ML estimates for possibly hypothetical materials:

Within ML-r²SCAN, the Ag–Hf antisite pair in AgHf₂ in I4/mmm, #139 (charge: 0) is found to have an energy to exchange two nearby atoms of 2.38 eV. the Hf-terminated SrHfO₃(101)–Fe(110) interface was studied in ML-r2SCAN+rVV10 (remark: this method failed a lab check), where its work of separation equals 1.77 J/m². the BaSO₄(100)–Bi(0001) interface was studied in ML-r2SCAN+rVV10 with HSE06 band edges, where its electron barrier equals 3.32 eV. Within ML-r²SCAN, Ta₃Ca₁₈P₃N₁₇ in P3m1, #156 is found to have a bulk modulus of 88 GPa. Within ML-r²SCAN, CaPdGa2 in P422 is found to have a shear modulus of 29.6 GPa. Within ML-r2SCAN+rVV10 with HSE06 band edges, MgSe(100) (Fm-3m) covered by Ag₂BaSnSe₄(010) (I222) is found to have a valence offset (film less substrate) of 0.91 eV. the Hf₂Cs₃Cl₉(10-11) surface in P6₃/mmc, #194 (from the bulk band edges) was studied in ML-r2SCAN+rVV10, where its ionization energy equals 3.51 eV. RuZr₆Rb₃N₇ in Cmcm, #63 was studied in ML-r²SCAN, where its mean linear thermal expansion at 300 K equals 9.9 ppm/K. Within ML-r2SCAN+rVV10 with HSE06 band edges, a TiC(100) contact to monolayer WSe₂ (remark: this method failed a lab check) is found to have an electron barrier of 0.99 eV. Within ML-r²SCAN, Cu₂Er₂Ca₅O₁₀ in Immm, #71 is found to have a shear modulus of 70 GPa. Within ML-r2SCAN+rVV10, quasi-harmonic to first order, SnNi₅Sb in P4/mmm, #123 is found to have a mean linear thermal expansion at 300 K by r2SCAN of 12.8 10⁻⁶/K. Within an ML model of a dielectric-dependent hybrid + SOC, the junction between β-AlInₓGa₁₋ₓO₃ (x = 0.25) and β-Al₁.₂₅In₀.₅Ga₀.₂₅O₃ on β-Ga₂O₃(010) (remark: this method failed a lab check) is found to have a hole barrier from the first layer into the second of 0.07 eV. Within ML-r²SCAN, the a-SiO₂/largely disordered AlPt interface (remark: a learned potential made the glass) is found to have a unrelaxed work of separation of 1.09 J/m². Sn₃CuHf₄O₁₅ in I-42d, #122 was studied in ML-r²SCAN, where its bulk modulus equals 200 GPa. the Bi₂Cd₃O₆(100) surface in P-1, #2 was studied in ML-r²SCAN, where its ionization energy equals 5.39 eV. the Si-terminated Mo₅Si₃(110)–Co(0001) interface was studied in ML-r2SCAN+rVV10 (remark: this method failed a lab check), where its work of separation equals 3.77 J/m². Within ML-r2SCAN+rVV10, Ca3AsF3 in Pm-3m (remark: without LO-TO splitting) is found to have a highest zone-center phonon of 321 cm⁻¹. amorphous Co₃₉Zr₃₀Si₁₄P₁₇ alloy was studied in ML-r²SCAN (remark: a learned potential made the glass), where its density equals 6.81 g/cm³. Within ML-r2SCAN+rVV10, Zn₂MgS₃ in I-4m2, #119 is found to have a formation energy of -1.19 eV per atom. Within ML-r2SCAN with HSE06 band edges, Sn-site Cr in Ti₃SnPb₄S₁₂ in I4mm, #107 (remark: further charges may be stable) is found to have a transition level above valence band (+1/0) of 0.29 eV. the Mg₂GaIr(130) surface in Cmcm, #63 was studied in ML-r²SCAN, where its surface energy equals 1.14 J/m². TiPtO4 in I41md was studied in ML-r2SCAN+U (remark: without LO-TO splitting), where its highest zone-center phonon equals 790 cm⁻¹. Within ML-r2SCAN with HSE06's shift, amorphous Ge21As17Te36Se26 (remark: a learned potential made the glass; this method failed a lab check) is found to have a predicted Tauc gap of 0.90 eV. Within ML-r2SCAN+rVV10, Ge₁₄H₂₆Cu₂N₄O₁₀ in P2₁/c, #14 is found to have a predicted band gap of 2.15 eV.